intermetallic LiCu2 in Fd-3m by ML-r2SCAN => interband ε_2 at 0.75 eV 36.6
intermetallic Sr5Ag5Pt2 in C2/m by ML-r2SCAN => interband ε_2 at 0.75 eV 32.6
manganese nickel zinc carbide Mn2Ni4Zn2C in I4/mmm by ML-r2SCAN => interband ε_2 at 0.75 eV 45.7
zirconium calcium copper germanide ZrCaCu2Ge2 in R-3m by ML-r2SCAN => interband ε_2 at 0.75 eV 12.4
intermetallic La2YScBi4 in P2/m by ML-r2SCAN+rVV10 => interband ε_2 at 0.75 eV 8.0
Au5Ge2As3 in I4/mmm by ML-r2SCAN+rVV10 => interband ε_2 at 0.75 eV 67
intermetallic HfWMn in I4mm by ML-r2SCAN => interband ε_2 at 0.75 eV 25.9
Rh6Ag5Ga in Cmmm by ML-r2SCAN => interband ε_2 at 0.75 eV 60
Al2Ir2Mn2FeHf in Cmmm by ML-r2SCAN => interband ε_2 at 0.75 eV 34.2
intermetallic TiCoPtNi in Pmmm by ML-r2SCAN => interband ε_2 at 0.75 eV 20.9
AlSb (aluminum antimonide) in Cmcm by ML-r2SCAN+rVV10 => interband ε_2 at 0.75 eV 7.5
ZrTi9Ga4Au6 in P4/mmm by ML-r2SCAN => interband ε_2 at 0.75 eV 45.1
intermetallic LaTa2Cu3Rh3 in I4/mmm by ML-r2SCAN => interband ε_2 at 0.75 eV 39.3
Si6MnRu5 in Immm by ML-r2SCAN => interband ε_2 at 0.75 eV 14.5
ZrTaSc in Imma by ML-r2SCAN => interband ε_2 at 0.75 eV 52
Au26Cu15Dy3La4Sr in Imm2 by ML-r2SCAN => interband ε_2 at 0.75 eV 68
intermetallic Co4Ir2Rh3 in C2/m by ML-r2SCAN => interband ε_2 at 0.75 eV 94
Cu2Zn5Au5 in C2/m by ML-r2SCAN => interband ε_2 at 0.75 eV 49.2
VGe4Ru in C2/m by ML-r2SCAN => interband ε_2 at 0.75 eV 18.5
Y3IrPt2Zn3 in P-62m by ML-r2SCAN => interband ε_2 at 0.75 eV 57
intermetallic ScRu4Zn8 in I4/mmm by ML-r2SCAN => interband ε_2 at 0.75 eV 35.3
intermetallic MgSc2Fe4Sn in R-3m by ML-r2SCAN => interband ε_2 at 0.75 eV 49.8
intermetallic BaYRh4 in F-43m by ML-r2SCAN => interband ε_2 at 0.75 eV 55
Ba2SnSbIr6Au6 in P4/mmm by ML-r2SCAN => interband ε_2 at 0.75 eV 36.2